Surrogate-model predictions

Within ML-r²SCAN+rVV10, NiAl(110) covered by FeRh(100) is found to have a work of separation (WoS) of 3.72 J/m^2.